Estimated by a model fitted to DFT

When cubic ScAs (100) deposited on hexagonal Zr₅Al₃C (10-10) is calculated with ML-predicted r2SCAN+rVV10, the interface separation energy is 2.02 J m⁻².

When I4/mmm NbGa3(112) on P63/mmc Nb2GaC(0001) is calculated with ML-predicted r2SCAN+rVV10, the interface separation energy is 4.23 J m⁻².

When tetragonal TaMoN (001) deposited on hexagonal LaSeF (10-12) is calculated with ML-predicted r2SCAN+rVV10 (remark: this method failed a lab check: work of separation), the interface separation energy is 1.01 J m⁻².

We ran ML-predicted r2SCAN+rVV10 on Os(0001) on VSi2(0001) (C40 structure) (remark: this method has passed no lab check, and failed one on pairs that react) and found that its work of interfacial separation per unit area is 5.04 J m⁻².

When P6322 SrTa4O11(10-12) on R-3m Ba3Nb2O8(01-12) is calculated with ML-predicted r2SCAN+rVV10, the interface separation energy is 1.44 J m⁻².

We ran ML-predicted r2SCAN+rVV10 on orthorhombic Fe₃C (010) deposited on trigonal SrSb₂O₆ (10-11) (remark: this method failed a lab check: work of separation) and found that its interface separation energy is 2.41 J m⁻².

When cubic HfRu (110) deposited on tetragonal ZnF₂ (110) is calculated with ML-predicted r2SCAN+rVV10 (remark: this method failed a lab check: work of separation), the interface separation energy is 1.61 J m⁻².

When cubic ZrMo₂ (110) deposited on A15 Nb₃Au (100) is calculated with ML-predicted r2SCAN+rVV10, the interface separation energy is 4.58 J m⁻².

When rock-salt CdO (100) deposited on orthorhombic KO (110) is calculated with ML-predicted r2SCAN+rVV10, the interface separation energy is 0.66 J m⁻².

When hexagonal TiSe (10-10) deposited on monoclinic Nb₆C₅ (021) is calculated with ML-predicted r2SCAN+rVV10, the interface separation energy is 2.58 J m⁻².

We ran ML-predicted r2SCAN+rVV10 on Fm-3m Fe3Al(100) on I-42d CuPN2(101) (remark: this method failed a lab check: work of separation) and found that its interface separation energy is 3.23 J m⁻².

When tetragonal CuAl₂ (110) deposited on cubic CaO (100) is calculated with ML-predicted r2SCAN+rVV10 (remark: this method failed a lab check: work of separation), the interface separation energy is 1.26 J m⁻².